Predictions of a model fitted to DFT for materials that may not exist (not first-principles results)

Compound  Symmetry  Case  Functional  Remark  Result
Dy3Ho6AgPd2  No. 47  -  ML-r2SCAN  -  elastic constant (C33) 88 GPa
Dy2PbS4  No. 12  -  ML-r2SCAN+rVV10 shifted to the HSE06 gap  -  refractive index at long wavelengths 2.6
non-crystalline silicon magnesium oxynitride (Si0.69Mg0.31O0.446N0.829)  -  -  ML-r2SCAN+rVV10  a learned potential made the glass  mean bond length 1.85 Å
CdZnSiO4  No. 62  T = 300 K  ML-r2SCAN  -  lattice thermal conductivity in 100 nm grains 2.6 W/(m K)
Zn2V2Se7  No. 15  -  ML-r2SCAN  -  highest phonon frequency 359 cm-1
Mn12Si3BiAu2C6  No. 25  -  ML-r2SCAN  -  states at the Fermi level 0.30 per eV per atom
RbScS2  No. 166  -  ML-r2SCAN and r2SCAN+rVV10  -  electronic polarisability 13 Å³ per formula unit
NaTl8Ag7F24(20-1) surface  No. 10  from the bulk band edges  ML-HSE06  -  electron affinity 5.0 eV
V5Cr4Sn  No. 123  -  ML-r2SCAN  -  elastic constant (C33) 217 GPa
C6H9Ge3In3  No. 176  -  ML-r2SCAN+rVV10  -  elastic constant (C12) 13 GPa
CaZnCu4BiP  F-43m  -  ML-r2SCAN  -  transverse sound speed 1.8 km/s
LaAgGa  No. 8  -  ML-r2SCAN  -  permittivity at 633 nm (ε2) 21